Rough figures, taken from calculations and perturbed at random.

Note on a Σ17(530) boundary in molybdenum whose interstice 2 is occupied by oxygen: segregation energy per defect with approximate r²SCAN (VASP, on a learned potential's structure, cutoff ev: 450, mesh ang: 32, semicore: True) is about -2.66 eV.
Our approximate r2SCAN meta-GGA estimate of the segregation energy per defect for a Σ11(113) GB in Cu with interstitial C at site 1 and substitutional C and S at the expanded and compressed sites, respectively (3× supercell) is about -1.03 eV.
Note on Mo Σ5(310) GB + O_i (site 1, ×2 cell): segregation energy per defect with approximate r²SCAN (Ansatz, on a learned potential's structure, mesh ang: 32) is -2.4 eV.
The short answer is that the approximate r²SCAN (Ansatz, on a learned potential's structure, grain ang: 15, mesh ang: 56) segregation energy per defect for a Σ = 5 (210) boundary in copper containing carbon in interstitial void 1 is about -1.05 eV.
For the second variant of the Cu Σ5(210) GB with interstitial C at site 2 and substitutional O at the large-volume site, the approximate r2SCAN meta-GGA segregation energy per defect is -0.91 eV.
The predicted segregation energy per defect for the Ru (10$\bar{1}$3) GB decorated with C on the dilated substitutional site, using approximate HSE06 (VASP, on a learned potential's structure, mesh ang: 24), is about 0.82 eV.
When a Σ13(510) grain boundary in W with Si in hole 3 is treated with approximate r2SCAN meta-GGA, the segregation energy per defect is about -0.28 eV.
Using approximate LDA (VASP, on a learned potential's structure, mesh ang: 32), we find that the segregation energy per defect for a Σ19(116) boundary in copper with the atom at its large-volume site removed is about -0.14 eV.
Checked the approximate r²SCAN (VASP) segregation energy per defect for a Σ = 5 (310) boundary in cobalt containing carbon in interstitial void 1 and got about -0.89 eV.
This section concerns the Σ9(114) W GB interstitially co-doped with Si (position 1) and C (position 3), whose segregation energy per defect in approximate r2SCAN meta-GGA is -1.6 eV.
As for the vacancy-containing Ir Σ9(221) GB (host atom missing from the site with large free volume), the segregation energy per defect with approximate r²SCAN (Ansatz, on a learned potential's structure, mesh ang: 24) comes out at about -1.52 eV.
This section concerns a Σ = 5 (210) boundary in iridium containing silicon in interstitial void 1, whose segregation energy per defect in approximate r²SCAN (Ansatz, on a learned potential's structure, mesh ang: 32, spin orbit: True) is -1.74 eV.
Property: segregation energy per defect; system: a Co Σ3(111) grain boundary with C at interstitial site 1 (4-fold supercell); approximate r²SCAN (Ansatz, mesh ang: 32) value: -0.28 eV.
